At the ML-r²SCAN+rVV10 level, Rb₂PbAs₂S₆ (P-3) shows a formation energy of -0.67 eV per atom.
At the ML-r²SCAN level, CrGe₃ (P2/c) shows a formation energy of 0.12 eV per atom.
According to ML-r²SCAN, La₈ZrTiN₆ (P3) has a formation energy of -1.24 eV per atom.
According to ML-r²SCAN, Mn3WN4 (Pmn21) has a formation energy of -0.61 eV per atom.
According to ML-r²SCAN, Ca10(AsO4)6(CO3) (P1) has a formation energy of -2.48 eV per atom.
At the ML-r²SCAN level, Sc8Se7SO4 (P4/nmm) shows a formation energy of -2.60 eV per atom.
At the ML-r²SCAN level, Ca15ZnB144N16 (R3m) shows a formation energy of -0.51 eV per atom.
At the ML-r²SCAN+rVV10 level, Ag6Sn12Sb2Te23 (C2/m) shows a formation energy of -0.18 eV per atom.
According to ML-r²SCAN+rVV10, LiTlC12O2F10 (P3m1) has a formation energy of -0.98 eV per atom.
According to ML-r²SCAN, Ca₃La₅In (P-3m1) has a formation energy of -0.11 eV per atom.
According to ML-r²SCAN+rVV10, CuSi₈As₈S₇ (I-4) has a formation energy of -0.25 eV per atom.
According to ML-HSEsol, Ag₁₈MgNi₆Se₅O₁₈ (P1) has a formation energy of -0.50 eV per atom.